Values estimated by a neural network for materials that may not exist

We ran ML-r2SCAN with HSE06 band edges on an At-for-S substitution (AtS) in Ho3CuSnS7 (#173) (in the growth that favours it most) (remark: further charges may be stable) and found that its formation energy ΔEf with the Fermi level at the center of the bandgap is 1.8 eV.
We ran ML-r2SCAN+rVV10 on Lu2BeMo3O13 (I-4) and found that its enthalpy of formation is -2.8 eV per atom.
When the Ga0.875In0.125As/Cd0.125Mg0.875Se0.9375Te0.0625 interface grown on InP(110) is calculated with ML-HSE06 with spin–orbit coupling (remark: this method failed a lab check), the barrier height for holes going from In0.125Ga0.875As to Cd0.125Mg0.875Se0.9375Te0.0625 is 1.5 eV.
We ran ML-r2SCANh on CsTlCaSi4O10 (#2) and found that its high-frequency relative permittivity is 2.7.